Machine-learning estimates, not calculations

| compound | space group | system | method | remark | result |
|---|---|---|---|---|---|
| ZrSiO4 | I41/amd | Ga on Si's site next to Ti on Zr's site | ML-predicted HSE | shallow levels aren't counted | transition level above valence band (0/-1) 0.75 eV |
| cubic SiC (silicon carbide) | F4̄3m, No. 216 | Niᵢ diffusion, 3C, charge state +2 | estimated r²SCAN | - | migration barrier 2.79 eV |
| AlN (aluminum nitride) | - | scandium incorporated on the aluminum sublattice complexed with manganese incorporated on the aluminum sublattice | ML-estimated HSE | shallow levels aren't counted | transition level above valence band (+1/0) 1.3 eV |
| monoclinic hafnium oxide | - | nickel interstitial complexed with tungsten incorporated on the hafnium sublattice | surrogate HSE | shallow levels aren't counted | transition level below conduction band (-1/-2) 0.52 eV |